Estimated by a model fitted to DFT

estimated HSE06 gives an extra, interstitial cobalt atom beside a chlorine atom occupying a carbon site in cubic diamond (C) (remark: shallow levels aren't counted) a ε(0/-1) referenced to the valence band edge of 3.84 eV.

estimated HSE06 gives Li on B's site next to interstitial F in cubic BN a pair binding energy at total charge 0 of 3.04 eV.

estimated HSE06 gives Cl on N's site next to P on Al's site in wurtzite AlN an equilibrium binding energy at mid-gap of -0.96 eV.

surrogate HSE06 gives interstitial Mn next to a N_i interstitial in 4H-SiC (P63mc) a pair binding energy (Mn_i(0) + N_i(0) → Mn_i–N_i(0)) of 2.38 eV.

ML-predicted HSE06 gives a copper atom at an interstitial site next to interstitial nickel in diamond cubic Si (Fd-3m) a binding energy of the pair in charge state +1 of 0.12 eV.

estimated HSE06 predicts that W replacing a Ga atom paired with an extra, interstitial Fe atom in wurtzite GaN (P63mc) (remark: shallow levels aren't counted) has a ε(0/-1) referenced to the valence band edge of 3.15 eV.

surrogate HSE06 gives the V_Mg-F_i complex in rock-salt MgO a binding energy (positive if they attract) (between neutral defects) of 2.83 eV.

ML-estimated hybrid DFT (HSE06) gives a Si substitutional on Hf complexed with vanadium at an interstitial site in monoclinic HfO2 a pair binding energy (Fermi level in the middle of the gap, > 0 is attractive) of 1.26 eV.

surrogate HSE06 gives the +1 state of the Ni interstitial in InP (zinc-blende) a migration enthalpy of 0.58 eV.

surrogate HSE06 gives Cu on Ge's site next to Sn on Ge's site in diamond-cubic Ge (Fd-3m) (remark: shallow levels aren't counted) a -1/-3 level, VBM-referenced of 0.69 eV.

estimated HSE06 predicts that a complex of S on the N site and interstitial O in β-Si3N4 has a binding energy with the Fermi level at mid-gap of 2.28 eV.

estimated HSE06 gives the Sb_Zr substitutional defect next to Cu at a site normally held by Zr in Hf0.5Zr0.5O2 in hafnia's polar orthorhombic form, with Hf and Zr in alternate (001) planes a stabilization energy of the pair in Cu_Zr(-3) + Sb_Zr(-1) → Cu_Zr–Sb_Zr(-4) of 0 eV.

ML-HSE06 gives the interstitial Ga atom in charge state -1 in ZrO2 (tetragonal) a rate-limiting migration barrier of 1.22 eV.

ML-estimated r2SCAN predicts that W interstitial in charge state +3 in Al2O3 (corundum) has a migration barrier of 3.56 eV.

surrogate HSE06 predicts that a nearest-neighbor pair of an O_i interstitial and iodine at an oxygen site in β-Ga2O3 (remark: shallow levels aren't counted) has a transition level above valence band (+4/+3) of 0.28 eV.

ML-predicted HSE06 predicts that the Ag_Zn-Se_O pair in wurtzite ZnO has a binding energy associated with Ag_Zn(+1) + Se_O(0) → Ag_Zn–Se_O(+1) of 1.01 eV.

surrogate HSE06 predicts that the 1NN complex of F substituting for O with substitutional Sr on the Sc site in bixbyite Sc2O3 (remark: shallow levels aren't counted) has a thermodynamic charge transition level (-1/-2) from the valence band of 5.57 eV.

surrogate HSE06 gives a complex of a bromine atom occupying an oxygen site and magnesium at a lanthanum site in rhombohedral LaAlO3 an energy lowering upon pairing, Br_O(+1) + Mg_La(-1) → Br_O–Mg_La(0) of 0.94 eV.

ML-HSE06 gives Si on Zn moving with a neighbouring V_Zn with charge -2 in zinc-blende ZnS a migration enthalpy of 1.73 eV.

ML-predicted HSE06 predicts that S at a site normally held by As with the B-on-Ga substitution as its nearest neighbour in zinc-blende GaAs has a binding energy, neutral complex from neutral partners of -0.27 eV.

surrogate HSE06 predicts that Na on Si's site next to O on N's site in Si2N2O (Cmc21) has a binding energy of the complex formed via Na_Si(-2) + O_N(+1) → Na_Si–O_N(-1) of 3.36 eV.

estimated HSE06 gives O-site F with an adjacent O vacancy in charge state -1 in BeO (P63mc) (wurtzite) a migration energy of 5.26 eV.

estimated HSE06 predicts that interstitial Li next to interstitial O in α-quartz SiO2 (P3221) has a reaction energy gain for Li_i(+1) + O_i(-1) → Li_i–O_i(0) of 1.67 eV.

ML-estimated HSE06 predicts that one Zr atom in place of a host Ge atom next to substitutional O on the Ge site in SiGe, ordered as zinc blende (the real alloy is random) has a fixed-charge binding energy (q = 0) of 0.87 eV.